# Machine-learning estimates for known or invented materials (not first-principles results)

According to ML-r²SCAN, the (105) surface of YAuP2 [P4/nmm] has a work function of 4.25 eV.